Calculated results with some random noise added

crystal	space group	case	theory	remark	result
alpha-aluminum oxide	R3̄c	Cu in an interstitial position complexed with a Zn atom occupying an Al lattice site (Cuᵢ–Zn(Al))	approximate DFT-HSE06	the host may rearrange around Zn_Al–Cu_i(-2); Zn_Al–Cu_i can rearrange into a lower defect	(-2/0) defect level above the top of the valence band 7.85 eV
monoclinic hafnia	P2₁/c	H in an interstitial position complexed with a Sc atom occupying a Hf lattice site (Hᵢ–Sc(Hf))	approximate DFT-HSE06	-	(0/+1) defect level above the top of the valence band 0.73 eV